Predictions of a model fitted to DFT for materials that may not exist

- Cs2SrSnCl6 [Fm-3m]: ML-hybrid DFT (HSE06) predicted band gap 4.37 eV
- UGe2 [Cmmm]: ML-DFT (r2SCAN) bulk modulus 83 GPa
- ZrTa6TiAl4C4 [Cmcm]: ML-DFT (r2SCAN) bulk modulus 198 GPa
- PdAuZn6 [I41/acd]: ML-DFT (r2SCAN) shear modulus 34.8 GPa
- (210)-oriented NaGeAtCl2 surface [Fm-3m]: ML-DFT (r2SCAN) surface energy 0.10 J/m2
- Rh on diamond(111): ML-DFT (r2SCAN) interface energy 3.33 J/m²
- crystalline MoWC2 in contact with a-Al2O3, with 7 interfacial O atoms per nm²: ML-DFT (r2SCAN) (remark: a learned potential made the glass; this method failed a lab check) effective work function 4.92 eV
- (130)-oriented Sc3GaN surface [Cmcm]: ML-RPBE adsorption energy of S by RPBE -3.28 eV
- Sm2GaGe [P21/m]: ML-DFT (r2SCAN) formation energy -0.89 eV/atom
- amorphous Co13Fe54P33: ML-DFT (r2SCAN) (remark: a learned potential made the glass) formation energy -0.19 eV/atom
- pyrochlore Mn2Sc2O7: ML-r²SCAN+U hole mass 1.95 m_e
- Ca2Y2GaBiSe8 [P2/m]: ML-r²SCAN+rVV10 hole mass 0.85 m_e